Machine-learning estimates, not calculations

VRh3(100) on a CaP(10-10) substrate was studied in estimated r2SCAN+rVV10 (remark: this method failed a lab check: work of separation), where its ideal work of separation equals 3.01 J m⁻².
ZrMo2O8(11-1) on a ZrS2(0001) substrate was studied in estimated r2SCAN+rVV10, where its ideal work of separation equals 0.26 J m⁻².
Pm-3m HfRu(110) on I4/m Zr5Te4(100) was studied in estimated r2SCAN+rVV10, where its ideal work of separation equals 1.67 J m⁻².
Y(0001) on TiAl-ended Ti3AlN(111) (antiperovskite structure) was studied in estimated r2SCAN+rVV10 (remark: this method has passed no lab check, and failed one on pairs that react), where its ideal work of separation equals 2.86 J m⁻².
Ti9Se2(010) on a CsPbF3(110) substrate was studied in estimated r2SCAN+rVV10 (remark: this method failed a lab check: work of separation), where its ideal work of separation equals 1.03 J m⁻².
Within estimated r2SCAN+rVV10, Ni2B(101) with a RuAl(110) overlayer (remark: this method has passed no lab check, and failed one on pairs that react) is found to have an ideal work of separation of 4.42 J m⁻².
Within estimated r2SCAN+rVV10, Ti2O(01-11) on a CaMg2N2(10-11) substrate (remark: this method failed a lab check: work of separation) is found to have an ideal work of separation of 1.3 J m⁻².
PdCu3(100) on a LaNi2(111) substrate was studied in estimated r2SCAN+rVV10, where its ideal work of separation equals 2.94 J m⁻².
P-3m1 Ta2C(10-10) on Pbca PdSe2(001) was studied in estimated r2SCAN+rVV10 (remark: this method failed a lab check: work of separation), where its ideal work of separation equals 3.33 J m⁻².
Ni3P(110) on a LaGa2(0001) substrate was studied in estimated r2SCAN+rVV10, where its ideal work of separation equals 2.7 J m⁻².
Within estimated r2SCAN+rVV10, Cu15Si4(100) on a TaC(100) substrate is found to have an ideal work of separation of 2.32 J m⁻².
Within estimated r2SCAN+rVV10, Fm-3m Rh(110) on P63/mcm Hf5Al3N(10-10) is found to have an ideal work of separation of 5.38 J m⁻².
Within estimated r2SCAN+rVV10, Al(110) on a ScAuSn(110) substrate (remark: this method failed a lab check: work of separation) is found to have an ideal work of separation of 1.95 J m⁻².
Ti(0001) on a β-W(100) substrate was studied in estimated r2SCAN+rVV10, where its ideal work of separation equals 5.47 J m⁻².
Bi2OS2(001) on an InS(100) substrate was studied in estimated r2SCAN+rVV10, where its ideal work of separation equals 0.25 J m⁻².
Within estimated r2SCAN+rVV10, Pm-3m PdCu3(110) on Cmcm ScGe(111) is found to have an ideal work of separation of 2.83 J m⁻².
Au(100) on a BaH2(001) substrate was studied in estimated r2SCAN+rVV10 (remark: this method failed a lab check: work of separation), where its ideal work of separation equals 1.26 J m⁻².
ZrN(100) on a Sn(101) substrate was studied in estimated r2SCAN+rVV10, where its ideal work of separation equals 1.37 J m⁻².
Within estimated r2SCAN+rVV10, VIr3(100) on a hexagonal GaN(11-20) substrate (remark: this method failed a lab check: work of separation) is found to have an ideal work of separation of 4.16 J m⁻².
I4/mcm Hf2Ge(101) on P-3m1 TiTe2(0001) was studied in estimated r2SCAN+rVV10, where its ideal work of separation equals 1.17 J m⁻².
cubic GaN(100) on a BaHCl(001) substrate was studied in estimated r2SCAN+rVV10, where its ideal work of separation equals 1.36 J m⁻².
Within estimated r2SCAN+rVV10, R-3m SrSn2As2(0001) on Fd-3m Si(111) (remark: this method failed a lab check: work of separation) is found to have an ideal work of separation of 1.29 J m⁻².
Co2MnSi(110) on an Al(110) substrate was studied in estimated r2SCAN+rVV10, where its ideal work of separation equals 3.47 J m⁻².
Fm-3m TiN(100) on Pm-3m TmMg(100) was studied in estimated r2SCAN+rVV10, where its ideal work of separation equals 2.06 J m⁻².